Values estimated by a neural network for possibly hypothetical materials (not first-principles results)

At the ML-HSE06 on a learned potential's paths level, vacancy-mediated vanadium self-diffusion in TiV3O9 (titanium vanadium oxide) [Cc, No. 9] (ion charge: 2, path: the easiest) shows an E_mig of 1.68 eV.

According to ML-r²SCANh, C2ZrO6 [Pca2_1, No. 29] has a high-frequency dielectric constant ε_∞ of 2.92.

According to ML-HSE06, a substitutional arsenic impurity at the selenium site (AsSe) in AgScP2Se6 [P-31c, No. 163] (remark: further charges may be stable) has a (0/−1) defect level above the top of the valence band of 0.90 eV.

At the ML-r²SCAN+rVV10 level, amorphous Hf69Ti15Nb9La7 oxide (remark: a learned potential made the glass) shows a mass density ρ_m of 8.02 g/cc.